# Properties predicted by machine learning for known or invented materials (not simulated directly)

At the ML-HSE06 level, the (001) face of Cs2CrO3S (C2/m, monoclinic) (from the bulk band edges) shows an ionization potential of 5.53 eV. According to ML-HSE06, the (112) face of Be4ThN4 (I422, tetragonal) (from the bulk band edges) has an ionization potential of 4.81 eV. At the ML-HSE06 level, the (10-14) face of NaDyS2 (R-3m, rhombohedral) (from the bulk band edges) (remark: 4f levels left out) shows an ionization potential of 5.79 eV. At the ML-HSE06 level, the (111) face of Ba2WO5 (C2/c, monoclinic) (from the bulk band edges) shows an ionization potential of 5.50 eV. At the ML-r²SCAN level, the (0001) face of Sr6N3H2Br (P-3m1, trigonal) (from the bulk band edges) shows an ionization potential of 4.80 eV. At the ML-HSE06 level, the (0001) face of RbNaY2O4 (P63mc, hexagonal) (from the bulk band edges) shows an ionization potential of 2.41 eV. According to ML-HSE06, the (001) face of BaLaNbO5 (P1, triclinic) (from the bulk band edges) has an ionization potential of 5.31 eV. According to ML-HSE06, the (011) face of Co2CrF7 (P21/c, monoclinic) (from the bulk band edges) has an ionization potential of 8.42 eV. According to ML-r²SCAN+U, the (010) surface of CeWO4Br (Pc) (from the bulk band edges) has an ionization potential of 5.90 eV. At the ML-HSE06 level, the (001) face of In4As3P (I-42m, tetragonal) (from the bulk band edges) shows an ionization potential of 4.97 eV. According to ML-r²SCAN, the (100) face of PbBiNpO6 (P42nm, tetragonal) (from the bulk band edges) has an ionization potential of 5.69 eV. At the ML-HSE06 level, the (0001) face of InSnTe3 (P-31m, trigonal) (from the bulk band edges) shows an ionization potential of 5.58 eV. According to ML-HSE06, the (100) face of BaNb2MoO6 (Cmcm, orthorhombic) (from the bulk band edges) has an ionization potential of 2.47 eV. According to ML-HSE06, the (11-20) face of Cu3TaO6 (R-3, rhombohedral) (from the bulk band edges) has an ionization potential of 7.20 eV. At the ML-r²SCAN level, the (121) face of C4H14F5N2Sc (Ibam, orthorhombic) (from the bulk band edges) shows an ionization potential of 8.40 eV. At the ML-HSE06 level, the (100) face of Y(SeO4)(OH) (P21/c, monoclinic) (from the bulk band edges) shows an ionization potential of 8.91 eV. At the ML-HSE06 level, the (20-1) face of Ga8Nb7PO32 (Cm, monoclinic) (from the bulk band edges) shows an ionization potential of 8.97 eV. At the ML-r²SCAN+rVV10 level, the (20-1) surface of Pd(OH)I (C2/m) (from the bulk band edges) shows an ionization potential of 5.40 eV. At the ML-r²SCAN+rVV10 level, the (110) face of Li2HgBr4 (Fd-3m, cubic) (from the bulk band edges) shows an ionization potential of 7.09 eV. At the ML-r²SCAN level, the (011) surface of GaP3O9 (P21/c) (from the bulk band edges) shows an ionization potential of 8.64 eV. According to ML-r²SCAN, the (301) face of Sb2SiS6 (Pnn2, orthorhombic) (from the bulk band edges) has an ionization potential of 6.12 eV. According to ML-r²SCAN, the (12-2) face of Sr16ThHf15O48 (P-1, triclinic) (from the bulk band edges) has an ionization potential of 5.86 eV. According to ML-r²SCAN, the (010) face of SrMgB4Se8 (Pmn21, orthorhombic) (from the bulk band edges) has an ionization potential of 5.68 eV. According to ML-r²SCAN, the (10-3) face of La4N2Se2Te (C2/m, monoclinic) (from the bulk band edges) has an ionization potential of 4.20 eV.